crystal & method & remark & electron barrier height [eV] \\
\hline
CoSi$_{2}$(111)/1L ZrNCl contact & ML-r2SCAN+rVV10 with HSE06 band edges & this method failed a lab check & 0.4 \\
Ti(0001)/1L GaTe contact & ML-r2SCAN+rVV10 with HSE06 band edges & this method failed a lab check & 0.7 \\
PtTe/1L BiOI contact & ML-r2SCAN+rVV10 with HSE06 band edges & this method failed a lab check & 0.0 \\
RuAl(110)/1L InSe contact & ML-r2SCAN+rVV10 with HSE06 band edges & this method failed a lab check & 0.8 \\
1T-TaSe$_{2}$/1L BiOI contact & ML-r2SCAN+rVV10 with HSE06 band edges & this method failed a lab check & 0.2 \\
monolayer SnSe on Ir(110) & ML-r2SCAN+rVV10 with HSE06 band edges & this method failed a lab check & 0.6 \\
NbN(100)/1L α-In$_{2}$Se$_{3}$ (octahedral In down) contact & ML-r2SCAN+rVV10 with HSE06 band edges & this method failed a lab check & -0.4 \\
graphite/1L Bi$_{2}$Se$_{3}$ contact & ML-r2SCAN+rVV10 with HSE06 band edges & this method failed a lab check & -0.6 \\